These calculated values have been blurred a little, so none is exact

## theta-Al2O3 (C2/m), nearest-neighbor pair of a H interstitial and Hf substituting for Al
approximate HSE06 results
binding energy for Hf_Al(0) + H_i(-1) → Hf_Al–H_i(-1): 0.41 eV

## wurtzite GaN, substitutional B on the Ga site and one Sc atom in place of a host Ga atom on neighbouring sites
approximate HSE06 results
binding energy associated with B_Ga(0) + Sc_Ga(0) → B_Ga–Sc_Ga(0): 0.46 eV